Estimated by a model fitted to DFT

o-HfO2 (space group Pca21), substitutional Re on the Hf sublattice paired with an Y atom occupying a Hf site
functional: ML-predicted HSE06
remark: shallow levels aren't counted
-4/-5 ionization level above the VBM: 5.62 eV